According to ML-DFT-PBEsol, the KHf4Ta2N9(010) surface (No. 2) has an IP of 3.44 eV.
At the ML-r²SCAN+rVV10 level, the (100) surface of NaTl3Cl4 (Im-3m) shows an IP of 5.44 eV.
According to ML-r²SCAN, quasi-harmonic to first order, PtGaCrO6 (No. 102) has a r²SCAN orientation-averaged coefficient of linear thermal expansion at 300 K of 5.4 10⁻⁶/K.
According to ML-hybrid DFT (HSE06), Au3Ti4VTe8 (No. 111) has a predicted E_gap of 0.13 eV.
According to ML-r²SCAN+rVV10 with HSE06 band edges, a cubic Nb3Te(111)/orthorhombic GeS(100) Schottky contact (remark: this method failed a lab check) has an electron Schottky barrier of 0.69 eV.
At the ML-r²SCAN+rVV10 with HSE06 band edges level, a hexagonal CrSb(10-10)/cubic MgO(100) Schottky contact (remark: this method failed a lab check) shows an electron Schottky barrier of 4.69 eV.
According to ML-DFT (r2SCAN), the LaTiTaO6(110) surface (No. 33) has an IP of 6.30 eV.
At the ML-r²SCAN with hybrid band edges level, the La0.5Y0.5O0.91N0.39/4H-SiC interface (remark: a learned potential made the glass; this method failed a lab check) shows a conduction band offset (La0.5Y0.5O0.91N0.39 relative to 4H-SiC) of -0.38 eV.
According to ML-r²SCAN+rVV10, C14F15BrO2 (No. 2) has an effective hole mass of 10.2 mₑ.
At the ML-r²SCAN+rVV10 level, Cd(0001) bonded to ZnWO4(010) (remark: this method failed a lab check) shows a separation work of 0.49 J m⁻².
According to ML-DFT (r2SCAN), La6SnAs4 (No. 81) has a bulk modulus B of 60 GPa.
At the ML-r²SCAN+U level, BeNb2O6 (No. 150) shows an effective hole mass of 3.06 mₑ.